Estimated by a model fitted to DFT

| Compound | Case | Method | Remark | +3/+2 ionization level above the VBM [eV] |
|---|---|---|---|---|
| zinc-blende AlAs | Br-on-As substitution paired with the Ta_Al substitutional defect at nearest-neighbour distance | ML-estimated HSE06 | shallow levels aren't counted | 0.26 |